crystal, symmetry, case, functional, result
B2MnO4, "P1, no. 1", T/K = 300, ML-r2SCAN+U, monoisotopic lattice thermal conductivity 8.6 W/(m K)
Li2HPO4·H2O, P-1, at 300 K, ML-DFT-r2SCAN, monoisotopic lattice thermal conductivity 2.87 W/(m K)
C14H8S2, "P21/c, no. 14", T/K = 300, ML-r2SCAN+rVV10, monoisotopic lattice thermal conductivity 2.09 W/(m K)
barium tungsten oxide BaWO3, "P21/m, no. 11", T/K = 300, ML-r2SCAN+U, monoisotopic lattice thermal conductivity 5.3 W/(m K)
Ga3Na2Rb3Se11Zn, "P3121, no. 152", temperature: 300, ML-r2SCAN+rVV10, "isotope-pure κph at T = 300 K, averaged over directions (BTE, r2SCAN) 0.44 W/(m K)"
intermetallic K4Al4Sn19, "I-43m, no. 217", T/K = 300, ML-r2SCAN+rVV10, monoisotopic lattice thermal conductivity 0.81 W/(m K)
strontium mercury fluoride SrHg7F16, "I4122, no. 98", T/K = 300, ML-r2SCAN+rVV10, monoisotopic lattice thermal conductivity 1.31 W/(m K)
BiBr2H, "P63/mmc, no. 194", T/K = 300, ML-r2SCAN+rVV10, monoisotopic lattice thermal conductivity 2.31 W/(m K)
CsMgMoF6, Imma, at 300 K, ML-r2SCAN+U, monoisotopic lattice thermal conductivity 1.26 W/(m K)
potassium chromium uranium sulfide K2Cr2US6, "C2/m, no. 12", -, ML-r2SCAN+rVV10, "isotope-pure κph at T = 300 K, averaged over directions (BTE, r2SCAN) 3.3 W/(m K)"
strontium magnesium sulfide SrMg5S6, "C2/m, no. 12", T/K = 300, ML-DFT-r2SCAN, monoisotopic lattice thermal conductivity 2.82 W/(m K)
copper cobalt fluoride Cu3CoF8, "P1, no. 1", T/K = 300, ML-r2SCAN+U, monoisotopic lattice thermal conductivity 1.64 W/(m K)
cubic rubidium copper trifluoride, -, T/K = 300, ML-r2SCAN+U, monoisotopic lattice thermal conductivity 3.12 W/(m K)
CrO24P6Ta3, "R3, no. 146", T/K = 300, ML-r2SCAN+U, monoisotopic lattice thermal conductivity 1.33 W/(m K)
magnesium beryllium selenide MgBe2Se3, "Fdd2, no. 43", temperature: 300, ML-r2SCAN+rVV10, "isotope-pure κph at T = 300 K, averaged over directions (BTE, r2SCAN) 18.7 W/(m K)"
BaSn2O5, Pnma, -, ML-DFT-r2SCAN, "isotope-pure κph at T = 300 K, averaged over directions (BTE, r2SCAN) 4.6 W/(m K)"